Estimated by a model fitted to DFT

Crystal & Space group & Case & Functional & Association energy for Cu_i(-1) + K_i(-1) → Cu_i–K_i(-2) [eV] \\
\hline
alpha-quartz SiO2 & P3221 & complex of interstitial K and an interstitial Cu atom at nearest-neighbour separation & ML-estimated HSE06 & 0.01 \\